Estimates, from a fitted model

For each compound: ML-estimated Debye temperature [K]; ML-estimated formation enthalpy [eV/atom]
SmNiGa intermetallic = 262, -0.61
TaCrO2 = 427, -2.15
Mn0.06Co0.94B (manganese cobalt boride) = 707, -0.32
LaMgFe intermetallic = 203, -0.05
In0.66Pd0.8154Ni0.0906Au0.434 intermetallic = 209, -0.46
K0.95Zn0.558Ni1.302Se2 (potassium zinc nickel selenide) = 198, -0.75
Y3Ge7Ni = 323, -0.67
Ti2.2Ni2Sn0.8 intermetallic = 379, -0.48